Surrogate-model predictions

- zinc-blende SiGe (space group F-43m), vacancy of Ge next to interstitial Be, an ordered alloy: ML-predicted HSE06 (remark: shallow levels aren't counted) transition level above valence band (0/-1) 0.47 eV
- rutile TiO2 (space group P42/mnm), Mg on Ti's site next to Sc on Ti's site: surrogate HSE06 (remark: shallow levels aren't counted) transition level above valence band (+1/0) 0.33 eV
- HfZrO4 (space group Pc), In on Zr's site next to Si on Hf's site, an ordered alloy: ML-estimated HSE06 (remark: shallow levels aren't counted) transition level above valence band (-1/-3) 5.14 eV
- Si-I, (Crᵢ + Fᵢ) complex: ML-HSE06 (remark: shallow levels aren't counted) transition level above valence band (+2/0) 0.24 eV
- cubic MgO (space group Fm-3m, No. 225), (C(O) + Zn(Mg)) complex: ML-HSE06 (remark: shallow levels aren't counted) transition level above valence band (+6/+4) 0.72 eV
- cubic GaSb, (Mn(Ga) + V(Ga)) complex: ML-predicted HSE06 (remark: shallow levels aren't counted) transition level above valence band (-1/-2) 0.25 eV
- wurtzite BeO (space group P6₃mc, No. 186), Be-site Mg neighboring the vanadium interstitial: surrogate HSE06 (remark: shallow levels aren't counted) transition level above valence band (+1/0) 6.78 eV
- 4H-SiC (space group P63mc), Ga on Si's site next to Sn on C's site: ML-estimated HSE06 (remark: shallow levels aren't counted) transition level above valence band (+2/+1) 0.03 eV
- rhombohedral AlLaO₃ (space group R-3c, No. 167), (B(La) + Hᵢ) complex: ML-predicted HSE06 (remark: shallow levels aren't counted) transition level above valence band (-1/-3) 4.76 eV
- 2H-MoS₂, (In(Mo) + O(S)) complex: surrogate HSE06 (remark: shallow levels aren't counted) transition level above valence band (-1/-2) 0.53 eV
- sinoite (N₂OSi₂), (Zr(Si) + Feᵢ) complex: ML-predicted HSE06 (remark: shallow levels aren't counted) transition level above valence band (0/-1) 5.48 eV
- c-AsB, (Ag(B) + Hᵢ) complex: ML-estimated HSE06 (remark: shallow levels aren't counted) transition level above valence band (+1/0) 0.29 eV
- m-HfO₂, (Ba(Hf) + V(Hf)) complex: estimated HSE06 (remark: shallow levels aren't counted) transition level above valence band (-2/-4) 2.4 eV
- alpha-Al₂O₃, (Ga(Al) + W(Al)) complex: ML-predicted HSE06 (remark: shallow levels aren't counted) transition level above valence band (0/-1) 6.48 eV
- hexagonal La₂O₃, (B(La) + Mg(La)) complex: surrogate HSE06 (remark: shallow levels aren't counted) transition level above valence band (+2/+1) 0.71 eV
- beta-N₄Si₃, (Cd(Si) + Ge(Si)) complex: ML-predicted HSE06 (remark: shallow levels aren't counted) transition level above valence band (-2/-4) 5.41 eV